# Approximate values from a learned model for known or invented materials (not first-principles results)

ML-DFT (r2SCAN) run on Pt₆Cu₅Ge (Immm, orthorhombic) finished: interband ε2 (2 eV) = 18.2
ML-DFT (r2SCAN) run on RhPtSb₄ (P2₁/c, monoclinic) finished: interband ε2 (2 eV) = 28.7
ML-DFT (r2SCAN) run on Y₆Rh₂Pt (Immm, orthorhombic) finished: interband ε2 (2 eV) = 19.3
ML-DFT (r2SCAN) run on VW₂Al (Ama2, orthorhombic) finished: interband ε2 (2 eV) = 29.6
ML-DFT (r2SCAN) run on LaAg4Zn2 (I4/mmm) finished: interband ε2 (2 eV) = 18.6
ML-DFT (r2SCAN) run on ZrWCSb (P6̄m2, hexagonal) finished: interband ε2 (2 eV) = 20.1
ML-DFT (r2SCAN) run on Ta7BeCu10Pt21 (Cm) finished: interband ε2 (2 eV) = 26.5
ML-DFT (r2SCAN) run on DyRh₃C₂ (P6/mmm, hexagonal) finished: interband ε2 (2 eV) = 19.0
ML-DFT (r2SCAN) run on MgCa₅Au₆ (Cmmm, orthorhombic) finished: interband ε2 (2 eV) = 6.28
ML-r2SCAN+rVV10 run on Sc₈Te₃ (R3̄m, rhombohedral) finished: interband ε2 (2 eV) = 13.9
ML-DFT (r2SCAN) run on Y6BiP3Se2 (C2/m) finished: interband ε2 (2 eV) = 5.04
ML-DFT (r2SCAN) run on Sc₂InRu₅B₂ (P4/mbm, tetragonal) finished: interband ε2 (2 eV) = 11.2